Estimated by a model fitted to DFT

Calculations on the Liᵢ–Cuᵢ center in 4H-SiC with ML-HSE06 yield a binding energy (positive if they attract) (Cu_i(+1) + Li_i(+1) → Cu_i–Li_i(+2)) of 0 eV.
Calculations on the Naᵢ–Li_Ga center in β-Ga₂O₃ with estimated HSE06 yield a binding energy (positive if they attract) (Li_Ga(+1) + Na_i(+1) → Li_Ga–Na_i(+2)) of 0.28 eV.
Calculations on As on N's site next to Y on Ga's site in wurtzite GaN (P63mc) with ML-estimated HSE06 yield a binding energy (positive if they attract) (As_N(+1) + Y_Ga(0) + h⁺ → As_N–Y_Ga(+2)) of -0.04 eV.
With ML-HSE06, we obtain for O on Si's site next to interstitial Be in α-quartz SiO2 (P3221) a binding energy (positive if they attract) (Fermi level at mid-gap) of 4.24 eV.
With surrogate HSE06, we obtain for the Kᵢ–Bi_Si center in Si a binding energy (positive if they attract) (Bi_Si(+1) + K_i(+1) → Bi_Si–K_i(+2)) of -0.32 eV.
With ML-estimated HSE06, we obtain for the Nb_Hf–Li_Hf center in monoclinic HfO₂ (P2₁/c) a binding energy (positive if they attract) (Li_Hf(-3) + Nb_Hf(0) → Li_Hf–Nb_Hf(-3)) of 0.23 eV.